# ML estimates for known or invented materials (not calculations)

| formula | method | result |
|---|---|---|
| KrF2 (112) covered by WS2 (0001) | ML-r²SCAN+rVV10 with HSE06 band edges | ΔE_v (WS2 relative to KrF2) 3.93 eV |
| Ba2ZnAs2 (110) covered by Ba2MgWO6 (111) | ML-r²SCAN+rVV10 with HSE06 band edges | ΔE_v (Ba2MgWO6 relative to Ba2ZnAs2) -3.37 eV |
| SnF4 (001) covered by NaCl (110) | ML-r²SCAN+rVV10 with HSE06 band edges | ΔE_v (NaCl relative to SnF4) 4.37 eV |
| KN3 (112) covered by Bi4Si3O12 (110) | ML-r²SCAN+rVV10 with HSE06 band edges | ΔE_v (Bi4Si3O12 relative to KN3) -0.67 eV |
| CaSb2O6 (10-12) covered by K2Te (111) | ML-r²SCAN+rVV10 with HSE06 band edges | ΔE_v (K2Te relative to CaSb2O6) 2.99 eV |
| Bi2OS2 (001) covered by FeSe2 (101) | ML-r²SCAN+rVV10 with HSE06 band edges | ΔE_v (FeSe2 relative to Bi2OS2) 0.32 eV |
| Pnnm RuP2(101) on P63/mmc WSe2(0001) | ML-r²SCAN+rVV10 with HSE06 band edges | ΔE_v (RuP2 relative to WSe2) 0.06 eV |
| CoAl2O4 (111) covered by KBr (110) | ML-r²SCAN+rVV10 with HSE06 band edges | ΔE_v (KBr relative to CoAl2O4) -1.26 eV |